Predictions of a model fitted to DFT for possibly hypothetical materials

ML-r²SCAN+rVV10 gives the (211) surface of Sr2Be2Sn2S7 (P23) (from the bulk band edges) an ionization potential of 5.99 eV.
ML-DFT-r2SCAN gives the (001) surface plane of monoclinic thallium cobalt fluoride (Tl$_2$CoF$_4$) (C2/m, #12) (from the bulk band edges) an ionization potential of 5.02 eV.
ML-DFT-HSE06 gives the (100) surface plane of orthorhombic Ca$_2$VTe$_4$Cl (Pbcm, #57) (from the bulk band edges) an ionization potential of 5.52 eV.
ML-r²SCAN+rVV10 gives the (100) surface plane of tetragonal ordered Sr$_{0.5}$Ca$_{0.5}$Te$_2$ (P4/nbm, #125) (from the bulk band edges) an ionization potential of 4.30 eV.
ML-DFT-HSE06 gives the (111) surface of LaYCu2O2S2 (P4mm) (from the bulk band edges) an ionization potential of 4.68 eV.
ML-DFT-r2SCAN predicts that the (110) surface plane of triclinic Ni$_5$O$_2$(AsO$_4$)$_2$ (P-1, #2) (from the bulk band edges) has an ionization potential of 6.64 eV.
ML-DFT-r2SCAN gives the (10-1) surface of Ca2Ta2O7 (P21) (from the bulk band edges) an ionization potential of 6.71 eV.
ML-DFT-HSE06 gives the (10-2) surface plane of monoclinic Li$_4$GaBi$_3$P$_6$O$_{24}$ (P2$_1$/c, #14) (from the bulk band edges) an ionization potential of 8.09 eV.